These calculated values have been blurred a little, so none is exact

{"compound": "bulk 2H-MoS2", "system": "complex of substitutional Nb on the Mo site and the S vacancy at nearest-neighbour separation", "method": "approximate HSE06", "transition level below conduction band (0/-1) [eV]": 1.68}
{"compound": "β-Si3N4", "system": "substitutional C on the Si sublattice paired with an O atom at an interstitial site", "method": "approximate HSE06", "remark": "C_Si–O_i(0) can rearrange into a lower defect; C_Si–O_i can rearrange into a lower defect", "depth of the 0/-2 level below the CBM [eV]": 3.34}
{"compound": "monoclinic HfO2", "space_group": "P21/c", "system": "substitutional F on the O sublattice next to La replacing a Hf atom", "method": "approximate HSE06", "remark": "the host may rearrange around F_O–La_Hf(+2)", "transition level below conduction band (+2/+1) [eV]": 5}
{"compound": "bulk 2H-WS2", "system": "complex of a single Cl atom replacing S and one Cl atom in place of a host S atom at nearest-neighbour separation", "method": "approximate HSE06", "remark": "Cl_S–Cl_S(+2) has its parts in two layers", "+2/+1 level below the conduction band minimum [eV]": 0.51}
{"compound": "β-Ga2O3", "space_group": "C2/m", "system": "substitutional In on the Ga site adjacent to Li occupying one Ga site", "method": "approximate HSE06", "transition level below conduction band (0/-1) [eV]": 2.93}